Na2CaPuS2O2 [P2/m] by ML-DFT-r2SCAN (remark: without LO-TO splitting) => maximum zone-center phonon frequency (no LO-TO splitting) 538 cm-1
LiAsF<sub>6</sub> [#148] by ML-DFT-r2SCAN (remark: without LO-TO splitting) => maximum zone-center phonon frequency (no LO-TO splitting) 692 cm-1
CuCdSe<sub>2</sub> [#122] by ML-DFT-r2SCAN (remark: without LO-TO splitting) => maximum zone-center phonon frequency (no LO-TO splitting) 218 cm-1
BiCoIrO6 [P42nm] by ML-r2SCAN+U (remark: without LO-TO splitting) => maximum zone-center phonon frequency (no LO-TO splitting) 708 cm-1
Ag<sub>7</sub>Al [#225] by ML-DFT-r2SCAN (remark: without LO-TO splitting) => maximum zone-center phonon frequency (no LO-TO splitting) 212 cm-1
Bi<sub>2</sub>In<sub>4</sub>O<sub>9</sub> [#19] by ML-DFT-HSE06 (remark: without LO-TO splitting) => maximum zone-center phonon frequency (no LO-TO splitting) 689 cm-1
gamma-BaP<sub>2</sub>O<sub>6</sub> by ML-DFT-r2SCAN (remark: without LO-TO splitting) => maximum zone-center phonon frequency (no LO-TO splitting) 1280 cm-1
Cd(Si<sub>5</sub>H<sub>3</sub>O<sub>2</sub>N<sub>2</sub>)(N<sub>3</sub>) [#14] by ML-r2SCAN+D4 (remark: without LO-TO splitting) => maximum zone-center phonon frequency (no LO-TO splitting) 2644 cm-1
ordered AgBiTe0.5Se0.5S [P63mc] by ML-r2SCAN+rVV10 (remark: without LO-TO splitting) => maximum zone-center phonon frequency (no LO-TO splitting) 253 cm-1
HoTe<sub>3</sub> [#63] by ML-r2SCAN+rVV10 (remark: without LO-TO splitting) => maximum zone-center phonon frequency (no LO-TO splitting) 158 cm-1
NaLiAs<sub>2</sub>S<sub>6</sub> [#148] by ML-r2SCANh (remark: without LO-TO splitting) => maximum zone-center phonon frequency (no LO-TO splitting) 456 cm-1
TaCo<sub>2</sub>W<sub>7</sub>N<sub>6</sub> [#99] by ML-DFT-r2SCAN (remark: without LO-TO splitting) => maximum zone-center phonon frequency (no LO-TO splitting) 681 cm-1
Ag<sub>2</sub>Te<sub>3</sub>O<sub>8</sub> [#19] by ML-DFT-r2SCAN (remark: without LO-TO splitting) => maximum zone-center phonon frequency (no LO-TO splitting) 759 cm-1
ZrZnPt<sub>7</sub>N<sub>7</sub>F<sub>13</sub> [#82] by ML-r2SCAN+rVV10 (remark: without LO-TO splitting) => maximum zone-center phonon frequency (no LO-TO splitting) 1128 cm-1
Mg<sub>2</sub>MnAsO<sub>6</sub> [#15] by ML-r2SCAN+U (remark: without LO-TO splitting) => maximum zone-center phonon frequency (no LO-TO splitting) 758 cm-1
Mg<sub>2</sub>ZnO<sub>3</sub> [#9] by ML-r2SCANh (remark: without LO-TO splitting) => maximum zone-center phonon frequency (no LO-TO splitting) 577 cm-1